| formula | symmetry | method | shear modulus [GPa] |
|---|---|---|---|
| TiCoRhAl | F-43m, No. 216 | ML-r2SCAN meta-GGA | 100 |
| Ba3Ac4Ni3Os2O20 | P-1 | ML-r2SCAN+U | 55 |